formula  theory  remark  Young's modulus E [GPa]
amorphous boron yttrium silicon oxide (B₀.₄₇Y₀.₂₉Si₀.₂₄O₁.₆₂)  ML-r²SCAN+rVV10  a learned potential made the glass  72
amorphous Ta-Al-Si-O (cation ratio Ta:Al:Si = 79:11:10)  ML-r²SCAN+rVV10  a learned potential made the glass  88
amorphous Al58Ta23Ni19 oxynitride with 45% N  ML-r²SCAN+rVV10  a learned potential made the glass  160
amorphous As-In (41 at.% In, balance As)  ML-r²SCAN+rVV10  a learned potential made the glass  46.1
amorphous In-Sc-O (cation ratio In:Sc = 69:31)  ML-r²SCAN+rVV10  a learned potential made the glass  115
amorphous Sb-Se-B (31 at.% Se and 16 at.% B, balance Sb)  ML-r²SCAN+rVV10  a learned potential made the glass  29.1
amorphous Si30Ga14Sb8S48  ML-r²SCAN+rVV10  a learned potential made the glass  35.6
amorphous BLaGeON (24.8 at.% B, 11.2 at.% La, 10.7 at.% Ge, 9.1 at.% O and 44.2 at.% N)  ML-r²SCAN+rVV10  a learned potential made the glass  95
amorphous La52Mo21Y14Nb13 oxide  ML-r²SCAN+rVV10  a learned potential made the glass  76
amorphous S-Sb-Zr-Mo (38 at.% Sb, 10 at.% Zr and 9 at.% Mo, balance S)  ML-r²SCAN+rVV10  a learned potential made the glass  35.8
amorphous Ga23Te59Se18  ML-r²SCAN+rVV10  a learned potential made the glass  22.7
amorphous yttrium titanium hafnium silicon oxide (Y₀.₄₇Ti₀.₂Hf₀.₁₉Si₀.₁₄O₁.₇₆₅)  ML-r²SCAN+rVV10  a learned potential made the glass  116
amorphous SiAlON (33.2 at.% Si, 6.8 at.% Al, 27 at.% O and 33 at.% N)  ML-r²SCAN+rVV10  a learned potential made the glass  180
amorphous Se-Te-P (12 at.% Te and 11 at.% P, balance Se)  ML-r²SCAN+rVV10  a learned potential made the glass  13.8
amorphous LaHfON (26.1 at.% La, 12.3 at.% Hf, 57.3 at.% O and 4.3 at.% N)  ML-r²SCAN+rVV10  a learned potential made the glass  92
amorphous Hf49Zr35Co16 oxynitride with 47% N  ML-r²SCAN+rVV10  a learned potential made the glass  152
amorphous Se-In-La (29 at.% In and 26 at.% La, balance Se)  ML-r²SCAN+rVV10  a learned potential made the glass  40.9
amorphous Ni-Si (41 at.% Si, balance Ni, mass density 2.555 g cm⁻³)  ML-r²SCAN+rVV10  a learned potential made the glass  176
amorphous Si₀.₆₈₅C₀.₁₀₉N₀.₂₀₇:H (8 at.% H, mass density 2.229 g cm⁻³)  ML-r²SCAN+rVV10  a learned potential made the glass  120
amorphous Si-Ba-Se (17 at.% Ba and 5 at.% Se, balance Si)  ML-r²SCAN+rVV10  a learned potential made the glass  56
amorphous Sc76Co24 oxynitride with 55% N  ML-r²SCAN+rVV10  a learned potential made the glass  142
amorphous LaAlSiON (27.1 at.% La, 14.2 at.% Al, 1.7 at.% Si, 39.9 at.% O and 17.1 at.% N)  ML-r²SCAN+rVV10  a learned potential made the glass  89
amorphous HfInAlON (31.4 at.% Hf, 7.2 at.% In, 1.2 at.% Al, 30.1 at.% O and 30.1 at.% N)  ML-r²SCAN+rVV10  a learned potential made the glass  152
La-Ta-B-Sc glass (20 at.% Ta, 17 at.% B and 3 at.% Sc, balance La)  ML-r2SCAN  a learned potential made the glass; the modulus is about 15% above a fully relaxed glass's  36.7